Formula & Space group & Case & Method & Remark & Result \\
\hline
In3Ge2PS7 & P-1 & - & ML-r²SCAN & - & compression modulus 24.3 GPa \\
triclinic C$_{14}$H$_{18}$O$_{10}$S$_2$ & P$\bar{1}$, No. 2 & - & ML-r²SCAN+rVV10 & without LO-TO splitting & top zone-centre optical mode 3363 cm⁻¹ \\
monoclinic Y$_3$NbC$_4$ & C2/m, No. 12 & (20$\bar{3}$)-oriented surface & an ML model of the study of adsorption in HSE06 (starting from r²SCAN+rVV10's structures) & - & E$_{ads}$ of CO (HSE06) -1.96 eV \\
monoclinic FeAsSe & C2/m, No. 12 & arsenic-site vacancy ($\mathrm{V_{As}}$) & ML-HSE & further charges may be stable & transition level ε(+/0) measured from the VBM 0.31 eV \\
β-In$_{0.5}$Ga$_{1.5}$O$_3$/β-AlIn$_{0.5}$Ga$_{0.5}$O$_3$ heterojunction on β-Ga$_2$O$_3$(010) & - & - & an ML model of a dielectric-dependent hybrid with spin–orbit coupling & this method failed a lab check & barrier height for holes going from β-In$_{0.5}$Ga$_{1.5}$O$_3$ to β-AlIn$_{0.5}$Ga$_{0.5}$O$_3$ 0.09 eV \\
Be in Ir at 700 K & - & - & ML-r²SCAN & - & ΔG$_{seg}$ at grain boundaries -0.67 eV \\
ZrC on CdSe(0001) & - & - & ML-r²SCAN & - & interfacial energy σ -0.27 J/m^2 \\
Nb2AlC on Si(111) & - & - & ML-r²SCAN with HSE06 band edges & this method failed a lab check & n-type Schottky barrier 0.31 eV \\
CdBeS2 & P-4m2 & (114) surface & ML-r²SCAN & - & VBM depth below vacuum 6.33 eV \\
non-crystalline gallium-silicon-tellurium-selenium (11 at.% Ga, 5 at.% Si, 76 at.% Te and 8 at.% Se) & - & - & ML-r²SCAN+D3 & a learned potential made the glass & formation energy per atom -0.04 eV per atom \\
amorphous Y69Si31 oxide & - & - & ML-r²SCAN with HSE06's shift & a learned potential made the glass; this method failed a lab check & estimated Tauc optical gap 5.86 eV \\
monoclinic In$_2$GaRhF$_{12}$ & C2/m, No. 12 & (100)-oriented surface, from the bulk band edges & ML-HSE & - & VBM depth below vacuum 9.54 eV \\
monoclinic Ta$_2$GeRu$_7$Pt$_2$ & P2$_1$, No. 4 & - & ML-r²SCAN, from the Fermi surface & - & ⟨ω$_p$⟩ 3.02 eV \\
HgI$_2$(001)/cubic La$_2$O$_3$(110) heterointerface & - & - & ML-r²SCAN+rVV10 with HSE06 band edges & - & barrier height for holes going from HgI$_2$ to La$_2$O$_3$ -0.30 eV \\
RbF(100)/MgSb$_2$O$_6$(101) stack & - & - & ML-r²SCAN+rVV10 & this method failed a lab check & work per unit area to separate the interface into two free surfaces 0.77 J/m^2 \\
cubic Zn$_3$Al & Pm$\bar{3}$m, No. 221 & - & ML-r²SCAN & - & E$_{form}$ 0.06 eV per atom \\
Cu2HgSiTe4 & I-42m & - & ML-r²SCAN+rVV10 & without LO-TO splitting & top zone-centre optical mode 355 cm⁻¹ \\
amorphous In2Se90S8 & - & - & ML-r²SCAN+rVV10 & a learned potential made the glass & Young's modulus E 11.8 GPa \\
Y2TeO6 & P42nm & Zr on Y's site & ML-r²SCAN with HSE06 band edges & further charges may be stable & transition level ε(+/0) measured from the VBM 3.66 eV \\
monoclinic Al$_3$TiN$_4$ & C2/m, No. 12 & (11$\bar{1}$)-oriented surface & ML-r²SCAN & - & workfunction 2.77 eV \\
orthorhombic La$_2$SnS$_5$ & Imm2, No. 44 & (010)-oriented surface & ML-r²SCAN & - & VBM depth below vacuum 6.35 eV \\
hexagonal Zr$_6$RuAl$_2$ & P$\bar{6}$2m, No. 189 & - & ML-r²SCAN & - & estimated energy band gap 0.00 eV \\
face-centered cubic Pt & - & scandium dissolved at low concentration & ML-r²SCAN & - & heat of solution with respect to the pure elemental solute -4.37 eV \\
triclinic EuTeO$_3$ & P$\bar{1}$, No. 2 & - & ML-r²SCAN & - & effective hole mass 28.9 m_0 \\
monoclinic Tl$_2$ZrSe$_3$ & P2$_1$/m, No. 11 & - & ML-HSE & without LO-TO splitting & top zone-centre optical mode 228 cm⁻¹ \\
trigonal Sc$_2$O$_2$S & P$\bar{3}$m1, No. 164 & - & ML-r²SCAN and HSE06 & - & low-frequency dielectric constant 15.7 \\
rhombohedral Sr$_4$Cu$_3$Ag$_2$Sn$_8$Ir$_3$ & R$\bar{3}$m, No. 166 & - & ML-r²SCAN & - & estimated energy band gap 0.00 eV \\
tetragonal NiRhGe & P4/nmm, No. 129 & migration of the nickel vacancy, path: the easiest & ML-r²SCAN on a learned potential's paths & - & diffusion energy barrier 1.35 eV \\
tetragonal HfZr$_2$Na & P4/mmm, No. 123 & - & ML-r²SCAN & - & E$_{form}$ 0.19 eV per atom \\
ScGa(HPO4)(PO4)·2H2O & P21 & (101) surface & ML-r²SCAN+rVV10 & - & VBM depth below vacuum 7.21 eV \\
LaAl$_{0.25}$Lu$_{0.75}$O$_3$/Sr$_{0.5}$Pb$_{0.5}$HfO$_3$ heterojunction on SrSn$_{0.5}$Ti$_{0.5}$O$_3$(001) & - & - & an ML model of a dielectric-dependent hybrid with spin–orbit coupling & this method failed a lab check & barrier height for holes going from LaAl$_{0.25}$Lu$_{0.75}$O$_3$ to Sr$_{0.5}$Pb$_{0.5}$HfO$_3$ -0.24 eV \\
Rh & Fm-3m & dilute Cr solute & ML-r²SCAN & - & heat of solution with respect to the pure elemental solute -0.57 eV \\